Surrogate-model predictions

ML-predicted r2SCAN+rVV10 run on trigonal ZrTe2(0001)/orthorhombic Ta3N5(001) (remark: this method failed a lab check: work of separation) finished: work of separation = 0.59 J/m²
ML-predicted r2SCAN+rVV10 run on P63/mmc Sr(0001) on F-43m ZnS(111)A (remark: this method failed a lab check: work of separation) finished: work of separation = 1.33 J/m²